Properties predicted by machine learning for real and hypothetical materials.

We ran ML-r²SCAN+rVV10 on LaCuO3(01-12) deposited on Cu2CdSiTe4(001) (remark: this method failed a lab check) and found that its work of separation is 1.66 J/m².

We ran ML-r²SCAN+rVV10 on Nb(110) deposited on CuGaSe2(110) (remark: this method failed a lab check) and found that its work of separation is 2.49 J/m².